| Crystal | Symmetry | Method | Result |
|---|---|---|---|
| C11H12F4 | Cc | ML-DFT-HSE06 | estimated band gap with spin-orbit coupling 5.32 eV |
| C4Li5N2O3P | #14 | ML-r2SCAN+rVV10 | density 2.05 g/cm³ |